Machine-learning estimates, not calculations

Compound, Theory, Remark, Work of separation W_sep [J m⁻²]
Im-3m Nb (100) covered by Fm-3m Th (111), estimated r2SCAN+rVV10, -, 3.25
Fm-3m KCl (100) covered by Fm-3m BaF2 (111), estimated r2SCAN+rVV10, -, 0.24
C2/m MnPS3 (001) covered by P-3m1 Ho2O2Se (0001), estimated r2SCAN+rVV10, -, 0.36
Al3Sc(111) on TiSi2(001) (C54 structure), estimated r2SCAN+rVV10, "this method has passed no lab check, and failed one on pairs that react", 2.87
P212121 GeF2(100) on I-42d AgAlS2(110), estimated r2SCAN+rVV10, -, 0.41
Fm-3m ThSe(100) on P-3m1 MgAl2C2(0001), estimated r2SCAN+rVV10, this method failed a lab check: work of separation, 0.9
I-4 Cu2ZnSnS4 (100) covered by P63/mmc Ti2AlC (0001), estimated r2SCAN+rVV10, this method failed a lab check: work of separation, 3.28
I-4 Cu2ZnSnSe4 (100) covered by Cmcm ZrSi (010), estimated r2SCAN+rVV10, this method failed a lab check: work of separation, 1.41